{"compound": "a-Ge29.5Sc6.9O52.2N11.4", "method": "ML-DFT (r2SCAN)", "remark": "a learned potential made the glass", "ΔE_form [eV atom⁻¹]": -2.03}
{"compound": "a-La-Al-Si-Ta-O (cation ratio La:Al:Si:Ta = 42:40:10:8)", "method": "ML-DFT (r2SCAN)", "remark": "a learned potential made the glass", "ΔE_form [eV atom⁻¹]": -3.39}
{"compound": "a-Si-Sc-La-O (cation ratio Si:Sc:La = 62:29:9)", "method": "ML-DFT (r2SCAN)", "remark": "a learned potential made the glass", "ΔE_form [eV atom⁻¹]": -3.20}
{"compound": "a-La-Si-Y-O (cation ratio La:Si:Y = 47:35:18)", "method": "ML-DFT (r2SCAN)", "remark": "a learned potential made the glass", "ΔE_form [eV atom⁻¹]": -3.47}
{"compound": "amorphous As17Ge9Se54S20", "method": "ML-r2SCAN+D3", "remark": "a learned potential made the glass", "ΔE_form [eV atom⁻¹]": -0.05}
{"compound": "a-Si31.4Ti5.5O41.6N21.5", "method": "ML-DFT (r2SCAN)", "remark": "a learned potential made the glass", "ΔE_form [eV atom⁻¹]": -2.21}
{"compound": "amorphous As26Sb27S47", "method": "ML-r2SCAN+D3", "remark": "a learned potential made the glass", "ΔE_form [eV atom⁻¹]": -0.09}
{"compound": "amorphous Sb68Al26Sc6 oxide", "method": "ML-DFT (r2SCAN)", "remark": "a learned potential made the glass", "ΔE_form [eV atom⁻¹]": -2.18}
{"compound": "a-Y-Mg-Si-O (cation ratio Y:Mg:Si = 43:29:28)", "method": "ML-DFT (r2SCAN)", "remark": "a learned potential made the glass", "ΔE_form [eV atom⁻¹]": -3.32}
{"compound": "a-Al-Si-Y-O (cation ratio Al:Si:Y = 52:26:22)", "method": "ML-DFT (r2SCAN)", "remark": "a learned potential made the glass", "ΔE_form [eV atom⁻¹]": -3.23}
{"compound": "a-Ga2As3", "method": "ML-r2SCAN+D3", "remark": "a learned potential made the glass", "ΔE_form [eV atom⁻¹]": -0.42}
{"compound": "amorphous S61Sc24Y15 oxynitride with 18% N", "method": "ML-DFT (r2SCAN)", "remark": "a learned potential made the glass", "ΔE_form [eV atom⁻¹]": -2.45}
{"compound": "a-Si20.5Al17.8Sc1.2O42.3N18.1", "method": "ML-DFT (r2SCAN)", "remark": "a learned potential made the glass", "ΔE_form [eV atom⁻¹]": -2.39}
{"compound": "amorphous germanium-silicon-tellurium (10 at.% Ge, 14 at.% Si and 76 at.% Te)", "method": "ML-r2SCAN+D3", "remark": "a learned potential made the glass", "ΔE_form [eV atom⁻¹]": 0.06}
{"compound": "a-Al18.6Si14.8Y4.6O57N5", "method": "ML-DFT (r2SCAN)", "remark": "a learned potential made the glass", "ΔE_form [eV atom⁻¹]": -2.95}
{"compound": "amorphous Se57Sc37La6 oxide", "method": "ML-DFT (r2SCAN)", "remark": "a learned potential made the glass", "ΔE_form [eV atom⁻¹]": -2.30}
{"compound": "amorphous gallium-arsenic-tellurium-selenium (13 at.% Ga, 50 at.% As, 17 at.% Te and 20 at.% Se)", "method": "ML-r2SCAN+D3", "remark": "a learned potential made the glass", "ΔE_form [eV atom⁻¹]": -0.07}
{"compound": "amorphous arsenic-antimony-tellurium-sulfur (40 at.% As, 10 at.% Sb, 33 at.% Te and 17 at.% S)", "method": "ML-r2SCAN+D3", "remark": "a learned potential made the glass", "ΔE_form [eV atom⁻¹]": 0.04}
{"compound": "a-Si20.7Al11.5Y6.1O49.3N12.3", "method": "ML-DFT (r2SCAN)", "remark": "a learned potential made the glass", "ΔE_form [eV atom⁻¹]": -2.70}
{"compound": "a-In-Y-Si-O (cation ratio In:Y:Si = 64:23:13)", "method": "ML-DFT (r2SCAN)", "remark": "a learned potential made the glass", "ΔE_form [eV atom⁻¹]": -2.47}
{"compound": "amorphous arsenic-antimony-tellurium-selenium (43 at.% As, 11 at.% Sb, 23 at.% Te and 23 at.% Se)", "method": "ML-r2SCAN+D3", "remark": "a learned potential made the glass", "ΔE_form [eV atom⁻¹]": 0.04}
{"compound": "amorphous Al16Te84", "method": "ML-r2SCAN+D3", "remark": "a learned potential made the glass", "ΔE_form [eV atom⁻¹]": -0.05}
{"compound": "a-Ti19.6Si16.1O50.2N14.1", "method": "ML-DFT (r2SCAN)", "remark": "a learned potential made the glass", "ΔE_form [eV atom⁻¹]": -2.48}
{"compound": "amorphous arsenic-antimony-selenium (46 at.% As, 12 at.% Sb and 42 at.% Se)", "method": "ML-r2SCAN+D3", "remark": "a learned potential made the glass", "ΔE_form [eV atom⁻¹]": 0.00}